- monoclinic Ca2CO3 (space group No. 15): ML-r²SCAN conduction-band Fröhlich electron–phonon coupling constant 6
- monoclinic Ga2Li2Sr3Te7 (space group No. 9): ML-r2SCAN+rVV10 and r2SCAN polaron-renormalised hole mass 0.7 m_0